These calculated values have been blurred a little, so none is exact

| Formula | Space group | System | Functional | Result |
|---|---|---|---|---|
| HfZrO4 | Pc | Al on Hf's site next to interstitial H, an ordered alloy | approximate HSE06 | (0/2−) charge transition level above the VBM 4.4 eV |
| 4H-SiC | - | P<sub>Si</sub>–V<sub>C</sub> | approximate HSE06 | (0/−) charge transition level above the VBM 2.61 eV |